Approximate values from a learned model for materials that may not exist

| formula | symmetry | case | theory | remark | result |
|---|---|---|---|---|---|
| KZnInSe₃ | No. 63 | Zn vacancy migration, ion charge: 2, path: the easiest | ML-HSE06 on a learned potential's paths | - | activation barrier for hopping 0.99 eV |
| iron(110) in contact with SrO-terminated strontium titanate (001) | - | - | ML-r2SCAN+rVV10 | this method failed a lab check | W_sep 1.09 J/m2 |